Estimated by a model fitted to DFT

## polar orthorhombic hafnium oxide in Pca2$_{1}$, Te-Fe pair (Te$_\text{O}$–Fe$_\text{i}$)
estimated hybrid DFT (HSE06) results
remark: shallow levels aren't counted
ε(5+/7+) − E$_{v}$: 0.69 eV